Approximate values from a learned model for real and hypothetical materials (not first-principles results):

Compound, Symmetry, Case, Functional, Remark, Result
HgBeMg2Te4, P-1, "point defect Br(Te), growth conditions giving the lowest defect formation energy", ML-r2SCAN+rVV10 with HSE06 band edges, further charges may be stable, formation energy for E_F in the middle of the band gap 0.79 eV
a-(Hf0.68Zr0.13Ti0.1Si0.09)O2, -, -, ML-r2SCAN+rVV10, a learned potential made the glass, energy of formation from the elements -3.61 eV/atom
Ca6Cr4Cu19O26, P21/m, -, ML-r2SCAN+U, -, G 41.7 GPa
C18H28N2O2, P-1, -, ML-HSE06, -, predicted energy gap 4.30 eV
ZnNa2I4(103) surface, I-4, -, ML-r2SCAN, -, γ_surf 0.13 J/m²
"PbTiO3–LaAlxLu1−xO3 (x = 0.5) heterointerface, coherently strained to (001)-oriented SrZrO3", -, -, an ML model of a dielectric-dependent hybrid with spin–orbit coupling, this method failed a lab check, band offset CBM(LaAl0.5Lu0.5O3) − CBM(PbTiO3) 3.26 eV
Ca5Sb2As2, Cmce, -, ML-r2SCAN+rVV10, -, predicted energy gap 0.39 eV
Cr2SeTe, R-3m, -, ML-r2SCAN, -, formation energy -0.52 eV/atom
Ir2HfSc, Fm-3m, -, ML-r2SCAN, -, formation energy -1.04 eV/atom
rhombohedral Al2O3(0001) covered by orthorhombic Al2TiO5(010), -, -, ML-r2SCAN+rVV10, this method failed a lab check, work of separation 1.21 J/m²
Fm-3m Ar(111) on I-42d CuGaSe2(110), -, -, ML-r2SCAN+rVV10 with HSE06 band edges, -, band offset VBM(Ar) − VBM(CuGaSe2) -5.46 eV
"a-Sb-Si-Ge (45 at.% Si and 8 at.% Ge, balance Sb)", -, -, ML-r2SCAN, a learned potential made the glass, static k value 20.4